Surrogate-model predictions for real and hypothetical materials.

formula & space group & system & functional & remark & (0/-1) acceptor level above the valence band [eV] \\
\hline
Mg2SeTe & P3m1 & Te on Mg's site & ML-r²SCAN+rVV10 with HSE06 band edges & further charges may be stable & 1.8 \\
trigonal Al3Ca3Ge2O14Sb & P321, trigonal & Li(Ca) center & ML-HSE & further charges may be stable & 1.1 \\
trigonal GaMoO6Y & P-31c, trigonal & Ga(i) center & ML-HSE & further charges may be stable & 3.4 \\
tetragonal BeSe2Zn & I-42d, tetragonal & substitutional vanadium impurity at the Zn site & ML-r²SCAN with HSE06 band edges & further charges may be stable & 3.2 \\
orthorhombic Ag2SSnTe2 & Cmc21, orthorhombic & Zn(Te) center & ML-DD-RSH-CAM & further charges may be stable & 0.6 \\
Ag6W3Se8(MoSe3)4 & C2/c & Nd on Mo's site & ML-r²SCAN with HSE06 band edges & further charges may be stable; 4f levels left out & 0.4 \\
cubic barium oxide & Fm-3m, cubic & Al(O) center & ML-DD-RSH-CAM & further charges may be stable & 3.9 \\
orthorhombic Ba2O5W & Pca21, orthorhombic & N(O) center & ML-r²SCAN with HSE06 band edges & further charges may be stable & 1.8 \\
zircon-type terbium arsenate & - & H(i) center & ML-HSE & further charges may be stable; 4f levels left out & 4.1 \\
monoclinic CaHg2Se3 & Cc, monoclinic & V(Hg) center & ML-HSE & further charges may be stable & 0.6 \\
trigonal titanium disulfide & P-3m1, trigonal & P(S) center & ML-HSE & further charges may be stable & 0.0 \\
triclinic Ir2KRbS4 & P-1, triclinic & Rb(Ir) center & ML-r²SCAN+rVV10 with HSE06 band edges & further charges may be stable & 0.6 \\
orthorhombic AlMg3Sb3 & Pnma, orthorhombic & Li(Mg) center & ML-HSE & further charges may be stable & 0.0 \\
orthorhombic GaS6Sm3 & Cmc21, orthorhombic & Zr(Sm) center & ML-r²SCAN with HSE06 band edges & further charges may be stable; 4f levels left out & 2.6 \\
orthorhombic copper gallium sulfide & Pca21, orthorhombic & S(Ga) center & ML-HSE & further charges may be stable & 0.8 \\
monoclinic Ag2AlBO4 & P21, monoclinic & B(i) center & ML-DD-RSH-CAM & further charges may be stable & 3.8 \\